# Properties predicted by machine learning (not calculations)

Q: What does ML-DFT-r2SCAN give for crystalline TiN/amorphous HfO₂, with 2 interfacial O atoms per nm² (remark: a learned potential made the glass; this method failed a lab check)?
A: The metal gate effective work function is 4.37 eV.

Q: What does ML-r²SCAN+rVV10 give for MnO₂ (2L) (remark: this method failed a lab check)?
A: The work of separation is 0.371 J/m².

Q: What does ML-DFT-r2SCAN give for the S impurity in Ir at T = 600 K?
A: The ΔG_seg at grain boundaries is -1.87 eV.

Q: What does ML-r²SCAN and r²SCAN+rVV10 give for Ba₂OTe in R3, No. 146?
A: The ε_∞ is 4.86.

Q: What does ML-DFT-r2SCAN give for TiIr2Al8 in Cmmm?
A: The bulk modulus B_0 is 143 GPa.

Q: What does ML-DFT-r2SCAN give for CsScTe₂ in R32, No. 155?
A: The Tr(κ_L)/3 of the isotopically pure material at 300 K (BTE, r2SCAN functional) is 1.19 W/m·K.

Q: What does ML-r²SCAN+rVV10 with HSE06 band edges give for ML α-In₂Se₃ (octahedral In down) contacted by Pb(110) (remark: this method failed a lab check)?
A: The Schottky barrier to the conduction band is -0.51 eV.

Task: estimate the ML-HSE06 + spin-orbit coupling result for the interface of Ge with GaP₀.₆₈₇₅As₀.₃₁₂₅ on a (001) AlAs₀.₄₃₇₅P₀.₅₆₂₅ substrate (remark: this method failed a lab check).
Answer: valence band offset of the first layer with respect to the second layer 0.98 eV

Q: What does ML-DFT-r2SCAN give for Ba3Mg7Cu4 in C2/m?
A: The bulk modulus B_0 is 31.5 GPa.

Task: estimate the ML-r²SCAN+rVV10 result for the TiSi₂(010) [Cmcm]/orthorhombic Fe₃C(010) interface, lattice match 2 (remark: this method failed a lab check).
Answer: work of separation 4.36 J/m²

Q: What does ML-DFT-r2SCAN give for Ho₆Ga₉Si₂Ir in Cm, No. 8?
A: The bulk modulus B_0 is 91 GPa.

Task: estimate the ML-r²SCAN+rVV10 result for BaInF₅ in P2₁2₁2₁, No. 19.
Answer: estimated VBM–CBM gap 5.74 eV

Q: What does ML-HSE06 + spin-orbit coupling give for the interface of Ga₀.₈₁₂₅Al₀.₁₈₇₅N with Mg₀.₀₆₂₅Cd₀.₂₅Zn₀.₆₈₇₅O on a (0001) ZnO substrate (remark: this method failed a lab check)?
A: The valence band offset of the first layer with respect to the second layer is -0.17 eV.

Task: estimate the ML-r²SCAN+rVV10 result for Y₆SbAs₃N₂ in C2/m, No. 12.
Answer: E_form -1.67 eV/atom

Q: What does ML-DFT-r2SCAN give for the (111) face of Cr₃IrO₆ in C2, No. 5?
A: The surface energy per unit area is 1.74 J/m².

Task: estimate the ML-DFT-r2SCAN result for the (112) face of Na₂Si₂O₅ in I-4c2, No. 120.
Answer: ionization energy 5.34 eV

Q: What does ML-r²SCAN with HSE06 band edges give for a germanium antisite on the magnesium site (Ge_Mg) in Mg₄GeSb₂P₂ in I-42d, No. 122 (remark: further charges may be stable)?
A: The (+/0) level relative to the valence band maximum is 0.73 eV.

Q: What does ML-DFT-r2SCAN give for a-SiO₂/(Sr,Dy)O_x/a-HfO₂ (Sr:Dy = 75:25 in the interlayer) (remark: a learned potential made the glass; this method failed a lab check; the HfO2 is largely crystalline)?
A: The V_t shift is -1.004 V.

Task: estimate the ML-r²SCAN with HSE06 band edges result for the interface between ScRh and In₂AsP(110) (remark: this method failed a lab check).
Answer: Schottky barrier to the conduction band -0.23 eV

Q: What does ML-r²SCAN+rVV10 with HSE06 band edges give for ML WSSe (S side down) contacted by Ta(111) (remark: this method failed a lab check)?
A: The Schottky barrier to the conduction band is 0.69 eV.

Task: estimate the ML-r²SCAN+rVV10 result for amorphous HfSiON (23.7 at.% Hf, 14.5 at.% Si, 32.1 at.% O and 29.6 at.% N) (remark: a learned potential made the glass).
Answer: density 7.50 g/cm³

Task: estimate the ML-r²SCAN+rVV10 result for Sr2SbI in R-3m.
Answer: average electron effective mass 0.40 mₑ

Q: What does ML-DFT-HSE06 give for I on S's site in In2S3 in I41/amd (remark: further charges may be stable)?
A: The (+/0) level relative to the valence band maximum is 1.88 eV.

Task: estimate the ML-DFT-r2SCAN result for Mg₂Ni₂Mo₃Os₂ in R3m, No. 160.
Answer: bulk modulus B_0 207 GPa